{"compound": "Th₂AcLiN₄", "space_group": "I4̄2m, tetragonal", "method": "ML-r²SCAN", "electronic permittivity": 7.6}
{"compound": "SnHgLi₂Se₄", "space_group": "Pc, monoclinic", "method": "ML-r²SCAN", "electronic permittivity": 6.0}
{"compound": "In₄Zn₆Al₃YO₁₈", "space_group": "Cm, monoclinic", "method": "ML-r²SCAN", "electronic permittivity by r2SCAN": 3.9}
{"compound": "Ti₂ErLiO₆", "space_group": "Pmn2₁, orthorhombic", "method": "ML-r2SCANh", "electronic permittivity": 5.0}
{"compound": "Ag₃LuP₂O₈", "space_group": "C2/m, monoclinic", "method": "ML-r²SCAN", "electronic permittivity by r2SCAN": 3.6}
{"compound": "HgZnCa₂O₄", "space_group": "P4/mmm, tetragonal", "method": "ML-r2SCAN and HSE06", "electronic permittivity": 4.4}
{"compound": "NbMg₂N₃", "space_group": "Imm2, orthorhombic", "method": "ML-HSE", "electronic permittivity": 6.4}
{"compound": "P₂Se₂S", "space_group": "R3̄m, rhombohedral", "method": "ML-HSE06+D3", "electronic permittivity": 25}
{"compound": "HfLa₂BaS₆", "space_group": "I4̄2m, tetragonal", "method": "ML-r²SCAN", "electronic permittivity by r2SCAN": 6.9}
{"compound": "Zn₂CaN₂", "space_group": "P3̄m1, trigonal", "method": "ML-r²SCAN", "electronic permittivity": 7.0}
{"compound": "Al₇LiO₂N₆", "space_group": "P2/m, monoclinic", "method": "ML-r2SCANh", "electronic permittivity": 3.7}
{"compound": "WMnCa₂O₆", "space_group": "C2/m, monoclinic", "method": "ML-PBEsol+U", "electronic permittivity": 5.2}
{"compound": "TaMgSr₂O₅F", "space_group": "Cm, monoclinic", "method": "ML-HSE", "electronic permittivity": 3.5}
{"compound": "CdCaK₂F₆", "space_group": "P4/mcc, tetragonal", "method": "ML-r²SCAN", "electronic permittivity by r2SCAN": 2.1}
{"compound": "BiPO4", "space_group": "R-3c", "method": "ML-HSE", "electronic permittivity": 3.9}
{"compound": "Cu4(NH3)(CN2)2", "space_group": "P63mc", "method": "ML-r²SCAN", "electronic permittivity by r2SCAN": 4.8}